Estimated by a model fitted to DFT

- Pm-3m ScPt3(100) on Fm-3m Rh(100): surrogate r²SCAN+rVV10 work of separation 4.5 J/m²
- Pb(111) on Y2SiO5(001) (X2 oxyorthosilicate structure): surrogate r²SCAN+rVV10 (remark: this method failed a lab check: a work of adhesion's change between two substrates) work of separation 0.6 J/m²
- film of SrMoO4(112) (I4_1/a) on YTaO4(010) (P2/c): surrogate r²SCAN+rVV10 work of separation 1.1 J/m²
- C2/m Nb2Se(100) on Fm-3m NiSi2(110): surrogate r²SCAN+rVV10 work of separation 1.9 J/m²
- film of Ni3Sn4(001) (C2/m) on Cd(10-10) (P6_3/mmc): surrogate r²SCAN+rVV10 work of separation 1.5 J/m²
- film of LuRh2(111) (Fd-3m) on LiO(0001) (P6_3/mmc): surrogate r²SCAN+rVV10 (remark: this method failed a lab check: work of separation) work of separation 4.7 J/m²
- film of ThP(100) (Fm-3m) on KErTe2(10-14) (R-3m): surrogate r²SCAN+rVV10 (remark: this method failed a lab check: work of separation) work of separation 0.8 J/m²
- film of Ir2P(110) (Fm-3m) on AlSb(110) (F-43m): surrogate r²SCAN+rVV10 (remark: this method failed a lab check: work of separation) work of separation 2.4 J/m²